crystal & space group & theory & enthalpy of formation [eV per atom] \\
\hline
La2Ni9Al16 & Immm, No. 71 & ML-r²SCAN & -0.61 \\
K2AlTe & P4/nmm, No. 129 & ML-r²SCAN & -0.71 \\